A fitted model's guesses for real and hypothetical materials:

ML-r²SCAN run on VLaSe3 [#62] finished: phonon contribution to the Helmholtz free energy (T = 1000 K) = -433 meV per atom